Estimated by a model fitted to DFT

ZrO2, Al atom at an interstitial site, q = +1, monoclinic
functional: estimated r2SCAN
migration barrier: 2.45 eV